Approximate values: calculated results with some random noise added.

If approximate r2SCAN meta-GGA is used for an interstitial oxygen impurity at the film-substrate interface of Si0.5Ge0.5 on Si(111) (0.65×10¹⁴ per cm²) (remark: the alloy is an ordered stand-in), the resulting segregation energy (from the interior of Si0.5Ge0.5) is 0.0 eV.
What does approximate r2SCAN meta-GGA give for the segregation energy (from the interior of Si0.75Ge0.25) of Si0.75Ge0.25 on (110) Si with C substitution for either Ge or Si at the interface (0.6×10¹⁴ per cm²) (remark: the alloy is an ordered stand-in)? -0.1 eV.
With exchange and correlation described by approximate r2SCAN meta-GGA, the partition energy (inside Ge less inside Si) for Sn in place of Ge or Si at the interface of Ge on Si(001) (1.69×10¹⁴ per cm²) is about 0.00 eV.
The approximate HSE06 hybrid DFT value of the transition level above valence band (-1/-3) for a phosphorus vacancy (VP) in gallium phosphide (remark: v_P(-3) can rearrange into a lower defect; v_P can rearrange into a lower defect; a lower state of v_P(-3) may be missing) is about 2.44 eV.
With the approximate r2SCAN meta-GGA functional, the top of the highest hop in which the guest moves for the tin–vacancy pair moving on the tungsten sublattice in tungsten works out to about 0.4 eV.
The approximate r2SCAN+rVV10 with HSE06 band edges number for the conduction offset (film less substrate) of Fm-3m CaO(100) on Ia-3d Gd3Ga5O12(110) (remark: 4f levels left out) is about 0.67 eV.
For the upper bound on the migration barrier (within the (1 0 0) plane) for the niobium–vacancy pair moving on the zirconium sublattice in monoclinic zirconia (q=-3), the approximate r2SCAN meta-GGA value is about 2.92 eV.
The segregation energy (from the interior of GaAs) that approximate r2SCAN meta-GGA assigns to N_As at the In0.25Ga0.75As/GaAs(001) interface (1.56×10¹⁴ per cm²) is -0.18 eV.
